Learned estimates of DFT results for known or invented materials (not simulated directly)

ML-r2SCAN predicts that Ho6Zn4Sn3Au2 (P42/mnm) has a best-axis ρλ of 28.6 ×10⁻¹⁶ Ω m². ML-r2SCAN predicts that Y12Zn5Sn (Immm) has a best-axis ρλ of 39.0 ×10⁻¹⁶ Ω m².